Estimates for ideal, clean interfaces

- tetragonal TiGa3(001) grown on tetragonal hafnium oxide (100): estimated r²SCAN+rVV10 (remark: this method failed a lab check: work of separation) separation work 1.6 J/m²
- cubic LaPd3(100) grown on delafossite cuprous chromite (1-102): estimated r²SCAN+rVV10 (remark: this method failed a lab check: work of separation) separation work 1.8 J/m²
- orthorhombic Cu3Sn(100) grown on hexagonal NbAu2(10-10): estimated r²SCAN+rVV10 separation work 3.6 J/m²
- B2 ErMg(100) grown on cubic magnesium stannide (110): estimated r²SCAN+rVV10 (remark: this method failed a lab check: work of separation) separation work 1.7 J/m²
- yttrium(0001) on a titanium monosilicide (001) substrate: estimated r²SCAN+rVV10 (remark: this method has passed no lab check, and failed one on pairs that react) ideal work of separation (W_sep) 2.8 J/m²